formula, symmetry, case, method, remark, result
(011) orthorhombic HoRh4Si2 surface, Pnma, -, ML-r2SCAN, -, E_surf 1.98 J/m2
SiAsTeS glass (atomic ratio Si:As:Te:S = 15:12:34:39), -, -, ML-r²SCAN+rVV10, a learned potential made the glass, E 15.5 GPa
rhombohedral Ni3O23Sr6Ti7, R3c, -, ML-r²SCAN0, -, high-frequency dielectric constant ε∞ 4.60
hexagonal BaO6V2W, P-62m, -, ML-r2SCAN, -, compression modulus 119 GPa
Ti3AlC2/β-Ga2O3(001), -, -, ML-r2SCAN, -, specific interfacial energy -3.28 J/m2
rhombohedral iron(III) oxyhydroxide (FeO(OH)), R3m, (11-20) surface, ML-r²SCAN+rVV10, -, ionization potential (IP) 5.78 eV
(100) tetragonal Cl4Ho2Mo2O11Se2 surface, P-4m2, -, ML-r²SCAN+D4, 4f levels left out, ionization potential (IP) 7.66 eV
tetragonal lithium hexafluoromanganate(IV) (Li2MnF6), P4_2/mnm, -, ML-r²SCAN+U, -, me* 5.8 m0